GeMg4Si [R-3] by ML-DFT-r2SCAN (remark: without LO-TO splitting) → ω_max(Γ) 310 cm⁻¹
NpPS4 [I41/acd] by ML-DFT-r2SCAN (remark: without LO-TO splitting) → ω_max(Γ) 595 cm⁻¹
Ca3WO6 (tricalcium tungstate) [C2/m] by ML-DFT-r2SCAN (remark: without LO-TO splitting) → ω_max(Γ) 820 cm⁻¹
strontium magnesium vanadium oxide (SrMg2V2O8) [P-1] by ML-DFT-r2SCAN (remark: without LO-TO splitting) → ω_max(Γ) 937 cm⁻¹